ML-r²SCAN gives AuIn(SN₄)₂ [C2/m] a mh* of 1.94 m₀. ML-r2SCAN+rVV10 gives InHfSbS₅ [C2/m] a mh* of 0.88 m₀. ML-r2SCAN+rVV10 predicts that Ba(NH₃)₂Br₂ [C2/m] has a mh* of 2.19 m₀. ML-r2SCAN+rVV10 predicts that AgIn₃Sb₂Te₂ [Cmm2] has a mh* of 0.39 m₀. ML-r2SCAN+rVV10 gives Cs₂NaMg₃V₃S₁₂ [P2₁/m] a mh* of 2.77 m₀. ML-r2SCAN+rVV10 gives C₁₇H₁₈FeO [P1] a mh* of 27.7 m₀. ML-r²SCAN gives RbNd(SO₄)₂ [P-1] a mh* of 11.3 m₀. ML-r2SCAN+rVV10 gives Ta₂WMo₂O₁₄ [P-1] a mh* of 4.9 m₀. ML-r2SCAN+rVV10 predicts that B₂₈H₁₈O₆ [P-1] has a mh* of 8.3 m₀. ML-r²SCAN predicts that Zr2AlAsSe4O4 [I-4] has a mh* of 1.09 m₀. ML-r2SCAN+rVV10 gives MgCaSe₂ [P-6c2] a mh* of 0.85 m₀. ML-r2SCAN+rVV10 gives C₅H₅CuIN₃O [C2/c] a mh* of 5.0 m₀. ML-r2SCAN+rVV10 gives SnCl₄·3H₂O [P2₁/c] a mh* of 9.0 m₀. ML-r²SCAN gives LiYS₂ [R-3m] a mh* of 0.98 m₀. ML-r2SCAN+U+rVV10 predicts that NaCo₂(SO₃)₂(OH)·H₂O [P-1] has a mh* of 10.2 m₀. ML-r2SCAN+rVV10 gives Rb2CdSnTe4 [I-42m] a mh* of 0.83 m₀.